Compound & Functional & Dens. [g/cm³] \\
\hline
amorphous Si23Sb77 & an ML model of a learned potential & 5.25 \\